README: all listed values are machine-learned estimates of what the stated method would give and should not be cited as calculations or measurements. Some random noise has been added.

Question: For an interface holding 9.0 atoms of C per square nanometre between NiAl(110) and Hf-ended SrHfO₃(101) (remark: not checked against measurements), what is the relaxed work of separation in ML-r2SCAN? Answer: 0.9 J/m^2.
Here the segregation energy (energy change on moving the dopant from inside the semiconductor to its most stable interface site) for the C_Si substitutional defect sitting between the Hf₂Pd (relaxed from COD 1522586) film and the Si(100) surface (remark: an idealized interface) is given by ML-r2SCAN as -1.6 eV.
For a substitutional Mg impurity complexed with a substitutional La impurity in α-Ge, the ML-HSE06 pairing energy for neutral defects (positive means attraction) is 2.2 eV.
With the ML-r2SCAN+rVV10 functional, the relaxed interfacial work of separation for the Mg(0001)/W-ended WC(0001) interface after the addition of 13.7 atoms of O per square nanometre (remark: this method has passed no lab check, and failed one on pairs that react) works out to 1.2 J/m^2.
Within the ML-r2SCAN approximation, the interfacial dopant segregation energy for the Be-on-Si substitution at the interface between V₃Ge and Si(110) (remark: an idealized interface) takes the value about -1.9 eV.
For the pair binding energy (neutral charge states, negative if unbound) for H at a site normally held by S and a single H adatom in adjacent positions in the 1L-WS₂ lattice, the ML-HSE06 value is 2.2 eV.
Next is interstitial Nb next to interstitial Ag in zinc blende GeSi (modeled as an ordered alloy), where ML-HSE06 puts the E_bind for neutral defects (> 0 is attractive) at 0.6 eV.
Using ML-r2SCAN, we find that the interfacial work of separation (both surfaces relaxed, impurity retained by the one that binds it more strongly) for the Au(001)-on-ZnF₂(110) interface carrying a sheet density of 9.7e14 O atoms per cm² (remark: not checked against measurements) is about 0.37 J/m^2.
This section concerns IrO₂(100) covered first with F impurities at 2.8e14 cm⁻² and then with Ag(111) (remark: not checked against measurements), whose interfacial work of separation in ML-r2SCAN is about 1.21 J/m^2.
When Re(0001) on MoSi₂(001) with 1/4 ML of N where the two meet (remark: this method has passed no lab check, and failed one on pairs that react) is treated with ML-r2SCAN+rVV10, the interfacial work of separation is about 3.2 J/m^2.
